ML-r2SCAN+rVV10 with HSE06 band edges gives Ce on Ag's site in AgAlTeSe [I212121] (remark: further charges may be stable) a donor level (0/1+) above E_v of 1.9 eV.

ML-r2SCAN with HSE06 band edges predicts that an YPt3 contact to AlAs(001) (remark: this method failed a lab check) has an n-type SBH of 0.8 eV.

ML-r2SCAN with HSE06's shift gives amorphous As12Te81S7 (remark: a learned potential made the glass; this method failed a lab check) an estimated E_g (Tauc) of 0.5 eV.

ML-r2SCAN+rVV10 with HSE06 band edges predicts that an AlPO4(10-10) (P3121)/LaTaO4(001) (P21/c) junction has a valence band offset of the film with respect to the substrate of -3.0 eV.

ML-r2SCAN+rVV10 gives amorphous Sn12Te88 (remark: a learned potential made the glass) a formation energy of 0.1 eV atom⁻¹.

ML-r2SCAN+rVV10 gives Fm-3m Ir(100) on Fm-3m CaO(100) (remark: this method failed a lab check) an interface separation energy of 1.2 J m-2.

ML-r2SCAN+rVV10 gives Pt(111) on Hf-ended HfB2(0001) (aluminium diboride structure) (remark: this method failed a lab check) a work of interfacial separation per unit area of 6.1 J m-2.

ML-DFT-r2SCAN predicts that amorphous 72.6SiO2-15.9Al2O3-10.2Li2O-1.3B2O3 (mol%) (remark: a learned potential made the glass) has a low-frequency dielectric constant of 5.3.

ML-r2SCAN+rVV10 gives the (100) facet of CrAlLa2S6 [P21/c, monoclinic] an E_surf of 0.9 J m-2.

ML-DFT-r2SCAN gives Bi4Cu2Sr3O15 [P21/m, monoclinic] a ΔE_f of -1.5 eV atom⁻¹.

ML-DFT-r2SCAN gives CaNa2O2 [I-42d, tetragonal] an estimated energy band gap of 2.9 eV.

ML-HSE06 + SOC gives Si1−xGex (x = 0.0625)/Si1−xGex (x = 0.1875), coherently strained to (001)-oriented Si (remark: this method failed a lab check) a conduction band offset of the second layer with respect to the first layer of 0.0 eV.

ML-DD-RSH-CAM with spin-orbit coupling gives La2Hf2O5S2 [I4/mmm] an estimated energy band gap of 4.1 eV.

ML-DFT-r2SCAN predicts that Fe3Sc3Ge2B [P-62m, hexagonal] has a plasma frequency ω_p of 1.8 eV.

ML-r2SCAN+rVV10 predicts that amorphous 85.1ZnO-6.4In2O3-8.5TiO2 (mol%) (remark: a learned potential made the glass) has a density of 5.6 g/cm^3.

ML-r2SCAN with HSE06 band edges predicts that Ho replacing Ag in AuAg$_3$O$_2$ [#214] (growth conditions giving the lowest defect formation energy) (remark: further charges may be stable) has a midgap formation energy of 3.0 eV.

ML-DFT-r2SCAN predicts that Be4SnSiC2 [P-6m2] has a shear modulus μ of 91 GPa.

ML-r2SCAN with HSE06 band edges gives Be on B's site in Ca3BN3 [P4/mmm] (remark: further charges may be stable) an acceptor level (1-/0) above E_v of 0.0 eV.

ML-DFT-r2SCAN predicts that Mg2Pa [P6/mmm, hexagonal] has a shear modulus μ of 35 GPa.

ML-DFT-PBEsol predicts that the (011) facet of GaNi3CoGe3 [Pm, monoclinic] has an E_surf of 1.6 J m-2.

ML-r2SCAN+rVV10 gives bilayer TaFeTe3 (remark: this method failed a lab check) a separation work of 0.33 J m-2.

ML-r2SCAN+rVV10 predicts that K6GaB29N26H18 [P3, trigonal] has a ΔE_f of -1.0 eV atom⁻¹.

ML-DFT-r2SCAN gives Ir4Ni2MnCs3 [P4332, cubic] a bulk resistivity at room temperature of 68 μΩ cm.

ML-DFT-r2SCAN predicts that the (010) surface of Ba5Zn2SbTe2O15 [Amm2] has an E_surf of 0.8 J m-2.